| Crystal | Symmetry | Method | Formation energy from the elements [eV atom⁻¹] |
|---|---|---|---|
| SeSnO4 | Pccm | ML-r²SCAN+U | -1.23 |
| Ca2MgAl3Ge3P | Pm | ML-r2SCAN | -0.59 |
| Ba3Zr2S7 | I4/mmm | ML-r2SCAN | -2.16 |
| Ti4RhZr | P4/mmm | ML-r2SCAN | -0.29 |
| Na3ReO5 | P2/c | ML-r²SCAN0 | -1.93 |
| C9H10N4O | P-1 | ML-r2SCAN | -0.08 |
| ZnCo(PO4)(OH) | P-1 | ML-r²SCAN+U | -1.92 |
| Ca(SbF4)3 | P63/m | ML-r2SCAN | -2.76 |